Machine-learning estimates, not calculations

{"compound": "3C-CSi", "space_group": "#216", "system": "Cl dopant on a C site paired with a P dopant on a Si site", "method": "ML-DFT-HSE06", "binding energy (positive if they attract) (Cl_C(+1) + P_Si(+1) + 2 e⁻ → Cl_C–P_Si(0)) [eV]": 0.87}
{"compound": "monoclinic HfO₂", "system": "Ba dopant on a Hf site paired with a K dopant on a Hf site", "method": "ML-DFT-HSE06", "remark": "shallow levels aren't counted", "transition level above valence band (0/-1) [eV]": 0.97}